A fitted model's guesses for real and hypothetical materials (not first-principles results)

ML-r2SCAN+rVV10 with HSE06 band edges predicts that Mo (110) deposited on MgO (001) (rock salt type) has an electron barrier of 3.05 eV. ML-r2SCAN+rVV10 with HSE06 band edges predicts that monolayer ZrNCl supported on ZrSiTe (remark: this method failed a lab check) has an electron barrier of 0.34 eV. ML-r2SCAN with HSE06 band edges predicts that Zn-site Nd in silver zinc tin sulfide in I-4 (in the growth that favours it most) (remark: further charges may be stable) has a formation energy with Fermi level in mid gap of 1.28 eV. ML-DFT-HSE06 gives a (10-14)-oriented silver aluminum sulfide surface in R-3m (from the bulk band edges) an ionization energy of 6.41 eV. ML-GW (G0W0@r2SCAN) gives GeH4 in P212121 an estimated band gap of 8.78 eV. ML-DFT-HSE06 gives Y2AlF9 in P-3m1 an electronic permittivity of 1.89. ML-RPBE predicts that the (221) surface of La2MgGa2 in P4/mbm has an adsorption energy of N by RPBE of -1.60 eV. ML-RPBE gives a (101)-oriented Mg4ScS5 surface in I4/mmm an adsorption energy of O by RPBE of -1.53 eV. ML-r2SCAN+rVV10 with HSE06 band edges predicts that the cubic BAs (100)/pyroxene-type BiGaO3 (001) heterojunction has a valence offset (film less substrate) of 2.26 eV. ML-r2SCAN+D3 gives amorphous Ga11Se73Si16 (remark: a learned potential made the glass) a formation energy of -0.31 eV/atom. ML-DFT-r2SCAN gives PdO9In2 in P4/mmm a plasma frequency of 1.75 eV. ML-DFT-r2SCAN predicts that Ag2V2O7 in C2/m has an electron effective mass of 2.12 electron masses. ML-RPBE gives a (01-18)-oriented Ca3Mg6Zr2CdCu3 surface in R-3m an adsorption energy of OH by RPBE of -2.04 eV. ML-r2SCAN+rVV10 predicts that amorphous Al2O3-PbO (47.3 mol% PbO, balance Al2O3) (remark: a learned potential made the glass) has a density of 5.18 g/cm³. ML-r2SCAN with HSE06 band edges predicts that Ti-site Cr in Ti3O3N2 in Cmcm (remark: further charges may be stable) has a transition level above valence band (0/-1) of 1.36 eV. ML-r2SCAN+rVV10 with HSE06 band edges predicts that monolayer GaS on Tl(10-10) (remark: this method failed a lab check) has an electron barrier of 0.36 eV.